Approximate values: calculated results with some random noise added.

Within the approximate r²SCAN approximation, the lowest energy found relative to the nearest pair (charge -2, 5.91 Å apart) for Si on In's site next to a vacancy of In in zinc-blende InP (F-43m) (remark: Si_In–v_In can rearrange into a lower defect) takes the value 0.17 eV.
Going by approximate r2SCAN with HSE06 band edges, the hole barrier for the In₃Cu/a-HfO₂ interface (remark: a learned potential made the glass; doubtful) should be about 4.3 eV.
For B in place of Al or Ga at the interface of Al0.5Ga0.5As on GaAs(001) (0.78×10¹⁴ per cm²), approximate r²SCAN gives the segregation energy (from the interior of Al0.5Ga0.5As) as about 0.0 eV.
For B substituting for Ge in plane 4 (site 3, 3 Ge and 1 Si neighbors) at the a-Ti₀.₅₀(Si,Ge)0.50/Si₀.₅Ge₀.₅ interface, sample 3, approximate r2SCAN (VASP, unrelaxed, k points: 2) gives the segregation energy from the bulk as about -0.27 eV.
The value we adopt for the approximate HSE transition level above valence band (-1/-2) of the V_Al–Cl_O pair in corundum (aluminium oxide) (remark: Cl_O–v_Al can rearrange into a lower defect) is 2.10 eV.
For the binding energy (positive if they attract) (between neutral defects) for the V_O–F_O pair in alpha-aluminium oxide (R-3c, #167), the approximate HSE value is 1.6 eV.
System: the β-AlGaO₃/β-AlIn₀.₂₅Ga₀.₇₅O₃ heterojunction on β-Al₁.₅Ga₀.₅O₃(010) (remark: this method failed a lab check: barrier for holes); functional: approximate dielectric-dependent hybrid with spin–orbit coupling; hole barrier from the first layer into the second: 0.1 eV.
Estimated segregation energy (from the interior of In0.25Ga0.75As) for the In₀.₂₅Ga₀.₇₅As/GaAs(001) heterojunction with an interfacial F interstitial (at a coverage of 0.78 × 10¹⁴ atoms cm⁻²) (approximate r²SCAN): about 0.1 eV.
For the N_O–Hf_Ga pair in beta-gallia (C2/m, #12), the approximate r²SCAN transition level above valence band (+3/+2) is 0.07 eV.
In approximate r2SCAN (VASP, relaxed, k points: 3), the segregation energy from the bulk associated with substitutional Se on Si site 8, coordinated by 5 Ti and 3 Si, on the film side of the interface between Si and amorphous Ti₀.₅₀Si₀.₅₀ (wide sample 9) is -1.20 eV.
For a system consisting of Pt(111) on BeO(10−10) (wurtzite structure), the approximate r2SCAN+rVV10 with HSE06 band edges electron barrier is about 6.37 eV.
For a system consisting of a solid solution of tellurium in iridium at a temperature of 450 K, the approximate r²SCAN segregation energy at the deepest site is about -1.69 eV.
